Predictions of a model fitted to DFT for known or invented materials

Ga3AlN4 (P-43m)
functional: ML-r²SCAN
m_e*: 0.227 mₑ

CsLu3V4S14 (Cm), carriers: electrons
functional: ML-HSE06 with spin-orbit coupling where it matters, over all directions
m_e*: 3.6 mₑ

CaTe4O9 (C2/c)
functional: ML-r²SCAN
m_e*: 1.96 mₑ

CaMg5Ta2O2N6 (P1)
functional: ML-r²SCAN
m_e*: 0.67 mₑ